{"formula": "amorphous Zr0.68Si0.32O1.195N0.537", "xc": "ML-r²SCAN with HSE06's shift", "remark": "a learned potential made the glass; this method failed a lab check", "predicted Tauc gap [eV]": 3.68}
{"formula": "(120) InSb(P2O7)2 surface", "sg": "Pna21", "xc": "ML-RPBE", "DFT-RPBE adsorption energy E_ads of O [eV]": 2.37}
{"formula": "FePtGa", "sg": "Pnma", "xc": "ML-r2SCAN", "E_f [eV atom⁻¹]": -0.39}
{"formula": "amorphous Ba52Si48 oxide", "xc": "ML-r²SCAN+rVV10", "remark": "a learned potential made the glass", "formation energy E_f [eV atom⁻¹]": -3.19}
{"formula": "amorphous SiO2/HfO2 stack with an oxide layer whose cations are 75% actinium and 25% titanium", "xc": "ML-r2SCAN", "remark": "a learned potential made the glass; this method failed a lab check; the HfO2 is largely crystalline", "Vt shift [V]": -0.493}
{"formula": "(211) CsCuAl2Se4 surface", "sg": "Ima2", "xc": "ML-r2SCAN", "adsorption energy E_ads of H at the r2SCAN level [eV]": 0.28}
{"formula": "amorphous SiO2/HfO2 gate stack with 3.6×10¹⁴ cations/cm² in its 50% Be–50% Sm oxide dipole layer", "xc": "ML-r2SCAN", "remark": "a learned potential made the glass; this method failed a lab check; the HfO2 is largely crystalline", "Vt shift [V]": -0.268}
{"formula": "amorphous 31.1La2O3–48.5SrO–20.5B2O3 (mol%)", "xc": "ML-r²SCAN with HSE06's shift", "remark": "a learned potential made the glass; this method failed a lab check", "predicted Tauc gap [eV]": 5.19}
{"formula": "RhSbSe", "sg": "P213", "case": "bromine atom occupying a selenium lattice site", "xc": "ML-r²SCAN with HSE06 band edges", "remark": "further charges may be stable", "(0/1+) thermodynamic transition level above the valence band edge [eV]": 1.15}
{"formula": "TiSi4", "sg": "Cmcm", "xc": "ML-r2SCAN", "E_f [eV atom⁻¹]": -0.17}
{"formula": "BaSnBiSb3S9", "sg": "Pnma", "xc": "ML-r²SCAN+rVV10", "elastic shear modulus [GPa]": 17.8}
{"formula": "crystalline NbZrN2/a-Al2O3", "xc": "ML-r2SCAN", "remark": "a learned potential made the glass; this method failed a lab check", "effective work function [eV]": 4.08}
{"formula": "La3BiCaS7", "sg": "P63", "xc": "ML-r2SCAN", "ion-clamped dielectric constant": 6.92}
{"formula": "amorphous Al0.78La0.14B0.08O1.286N0.143", "xc": "ML-r2SCAN", "remark": "a learned potential made the glass", "static dielectric constant": 10.9}
{"formula": "P4/mmm CoPt(001) on R-3 BaSnF6(10-10)", "xc": "ML-r²SCAN+rVV10 with HSE06 band edges", "remark": "this method failed a lab check", "n-type Schottky barrier [eV]": 1.22}
{"formula": "La0.5Bi0.5LuO3/LaSc0.75In0.25O3 on Sr0.5Pb0.5Zr0.5Sn0.5O3(001)", "xc": "an ML model of a dielectric-dependent hybrid + spin-orbit coupling", "remark": "this method failed a lab check", "valence band offset of La0.5Bi0.5LuO3 with respect to LaSc0.75In0.25O3 [eV]": 0.81}
{"formula": "Ba4Cu3TiSe9", "sg": "Pm-3n", "xc": "ML-HSE06", "predicted Eg [eV]": 0.00}
{"formula": "Hg0.5625Cd0.4375S0.75Se0.25/In0.1875Al0.8125As0.6875Sb0.3125 on GaSb(001)", "xc": "ML-HSE06 + spin-orbit coupling", "remark": "this method failed a lab check", "valence band offset of Hg0.5625Cd0.4375S0.75Se0.25 with respect to In0.1875Al0.8125As0.6875Sb0.3125 [eV]": -0.68}
{"formula": "NaCuZrS3", "sg": "Cmcm", "case": "gold atom occupying a copper lattice site", "xc": "ML-DD-RSH-CAM", "remark": "further charges may be stable", "(0/1+) thermodynamic transition level above the valence band edge [eV]": 1.11}
{"formula": "I41/amd HfSiO4(100) on Fd-3m Si(100), fit 2", "xc": "ML-r²SCAN+rVV10 with HSE06 band edges", "valence band offset of HfSiO4 with respect to Si [eV]": -4.81}
{"formula": "CsYCdSe3", "sg": "Cmcm", "xc": "ML-HSE06", "predicted Eg [eV]": 3.08}
{"formula": "YPdAgIn", "sg": "F-43m", "xc": "ML-r2SCAN", "E_f [eV atom⁻¹]": -0.62}
{"formula": "Er3BeAlS7", "sg": "P63", "case": "antisite aluminum on the beryllium sublattice", "xc": "ML-DD-RSH-CAM", "remark": "further charges may be stable; 4f levels left out", "(0/1+) thermodynamic transition level above the valence band edge [eV]": 3.37}
{"formula": "BaY2Al10Ag10Os2", "sg": "I-43m", "xc": "ML-r²SCAN, from the Fermi surface", "mean free-carrier plasma frequency ωpl [eV]": 2.74}
{"formula": "Hf2TiRh5", "sg": "Pbam", "case": "(100) surface", "xc": "ML-r2SCAN", "specific surface energy [J/m²]": 2.40}
{"formula": "Mo", "sg": "Pm-3n", "case": "dilute Sn solute", "xc": "ML-r2SCAN", "solution energy relative to the elemental solute [eV]": 0.30}
{"formula": "ZrMo2/AlGaN2(10-10) metal-semiconductor junction", "xc": "ML-r²SCAN with HSE06 band edges", "remark": "this method failed a lab check", "n-type Schottky barrier [eV]": 1.65}
{"formula": "monolayer BiOCl on Hf(0001)", "xc": "ML-r²SCAN+rVV10", "energy per unit area to separate the interface into unrelaxed slabs [J/m²]": 3.92}
{"formula": "NaSr2NdTi4O12", "sg": "P-42m", "xc": "ML-HSE06", "remark": "4f levels left out", "predicted Eg [eV]": 3.48}
{"formula": "Mg3Sb2", "sg": "P2/m", "xc": "ML-r2SCAN", "r2SCAN high-frequency relative permittivity": 10.6}
{"formula": "MgAg8Ga4", "sg": "C2/m", "xc": "ML-r2SCAN", "elastic shear modulus [GPa]": 22.7}
{"formula": "a-Ho0.8Zr0.2O1.37N0.15 deposited on 4H-SiC", "xc": "ML-r²SCAN with hybrid band edges", "remark": "a learned potential made the glass; this method failed a lab check; 4f levels left out", "CBO (Ho0.8Zr0.2O1.37N0.15 relative to 4H-SiC) [eV]": 0.06}